Machine-learning estimates, not calculations

With ML-estimated HSE06, we obtain for a nearest-neighbor pair of substitutional Ta on the Hf sublattice and C in place of one Hf atom in monoclinic HfO2 (remark: shallow levels aren't counted) a E(-1/-3) − E_VBM of 4.74 eV.